Surrogate-model predictions for real and hypothetical materials.

## VBiSr₂O₆ in Cmc2₁
ML-DFT-r2SCAN results
maximum ωLO(Γ): 899 cm-1

## BeMo2O7 in P21
ML-DFT-r2SCAN results
maximum ωLO(Γ): 1092 cm-1